PtSe2(0001)/AgLaOS(001) stack by ML-r²SCAN+rVV10 with HSE06 band edges (remark: this method failed a lab check) → Ec − EF at the interface 2.18 eV
LaCrP4 (Pbam) by ML-r²SCAN → estimated E_gap 0.00 eV
RbCo(PO4)F (P-1) by ML-r²SCAN+U → average electron effective mass 14.1 m0
Li2Sn (P6/mmm) by ML-r²SCAN → bulk elastic modulus 32.7 GPa
C9H14O4S (Fmm2) by ML-r²SCAN+rVV10 → formation energy per atom -0.33 eV atom⁻¹
Li6MgO4 (P42/nmc) by ML-r²SCAN → average electron effective mass 0.61 m0
NaDyTi2O6 (Pmc21), neutral O monovacancy, in the oxygen-rich limit by ML-r²SCAN → ΔEf 5.86 eV
ZnNiTiO4 (Imma) by ML-r²SCAN+U+rVV10 and HSE06 → static k value 35.6
AgCuZrTe3 (C2/m), 300 K by ML-r²SCAN → isotope-pure lattice thermal conductivity (LTC) 1.21 W m-1 K-1
Ce5BiSb3 (P63/mcm), neutral Sb vacancy, Sb-rich by ML-r²SCAN → ΔEf 3.94 eV
a-Si0.9P0.1O1.76N0.2 on a 1L MoS2 substrate by ML-r²SCAN with hybrid band edges (remark: a learned potential made the glass; this method failed a lab check) → conduction band step from the semiconductor to the insulator 3.03 eV
Na2BaGeI6 (R3), (2-1-13) surface by ML-r²SCAN+rVV10 → E_surf 0.23 J/m^2
1L SnSe2 contacted by Sb(0001) by ML-r²SCAN+rVV10 → work of separation without relaxation 0.30 J/m^2
Fe2TaGe (P4/mmm) by ML-r²SCAN (remark: without LO-TO splitting) → highest Γ-point phonon frequency 273 cm-1
Sr14LaZn49Cu9Sn (Cm) by ML-r²SCAN → plasma frequency ωp 2.91 eV
MnNi2Au (P4/mmm) by ML-GGA-PBEsol → bulk elastic modulus 186 GPa
1:2 ordered perovskite Ba3MgNb2O9, Mg-site Li by ML-r²SCAN with HSE06 band edges (remark: further charges may be stable) → acceptor ionization energy (-1/0) 0.68 eV
MnZn3CoSi3O11 (C2/c) by ML-r²SCAN+U → shear modulus μ 48.4 GPa
Cu5Ga3 (Cmmm), (221) slab by ML-r²SCAN → work function 4.73 eV
PaNi3S4O4 (Cm) by ML-r²SCAN+U → estimated E_gap 0.00 eV
BeI2 (Cmce), (010) surface by ML-r²SCAN+rVV10 → ionization potential (IP) 6.50 eV
a-Zr0.61Ta0.3Si0.09O2.15 by ML-r²SCAN+rVV10 (remark: a learned potential made the glass) → elastic modulus 116 GPa
AlxGa1−xAs (x = 0.4375)/Ge interface (substrate: MgS(001)) by ML-HSE06+SOC (remark: this method failed a lab check) → valence band step from the second layer to the first layer -0.78 eV
BaCaGeTe3 (I4/m) by ML-r²SCAN+rVV10 (remark: without LO-TO splitting) → highest Γ-point phonon frequency 190 cm-1
MgIrAs (P-62m) by ML-r²SCAN → plasma frequency ωp 4.21 eV
crystalline Ni3Pt/a-SiO2 stack by ML-r²SCAN (remark: a learned potential made the glass) → ideal work of separation with unrelaxed surfaces 0.59 J/m^2
Nb3Cr4 (R-3m), (0001) slab by ML-r²SCAN → work function 3.74 eV
α-W(110)/BaAgSb(0001) junction, lattice match 2 by ML-r²SCAN+rVV10 (remark: this method failed a lab check) → work of separation (WoS) 0.89 J/m^2
Ba2Pt2In3 (C2/m) by ML-r²SCAN → bulk elastic modulus 56 GPa
a-Si0.81Sr0.12Al0.07O1.84 by ML-r²SCAN+rVV10 (remark: a learned potential made the glass) → density 2.57 g/cm3
InxGa1−xAs (x = 0.1875)/GaAs1−xSbx (x = 0.9375) interface (substrate: InAs0.875Sb0.125(110)) by ML-HSE06+SOC (remark: this method failed a lab check) → valence band step from the second layer to the first layer -0.32 eV
1L WSSe (S side down) contacted by Cu(110) by ML-r²SCAN+rVV10 with HSE06 band edges (remark: this method failed a lab check) → Ec − EF at the interface 0.42 eV